Formula & Functional & Remark & Result \\
\hline
amorphous Sr$_{18.2}$Si$_{13.8}$Sc$_{12.4}$O$_{37.8}$N$_{17.8}$ & ML-r²SCAN & a learned potential made the glass & estimated band gap including tail states 2.74 eV \\
amorphous Si-Ti-La-O (cation ratio Si:Ti:La = 83:11:6) & ML-r²SCAN & a learned potential made the glass & estimated band gap including tail states 3.69 eV \\
amorphous S-Ga-As (17 at.% Ga and 10 at.% As, balance S) & ML-HSE06 & a learned potential made the glass & estimated E$_{g}$ (without band tails) 2.32 eV \\
amorphous Te-Se-Si-Ga (29 at.% Se, 23 at.% Si and 16 at.% Ga, balance Te) & ML-HSE06 & a learned potential made the glass & estimated E$_{g}$ (without band tails) 2.01 eV \\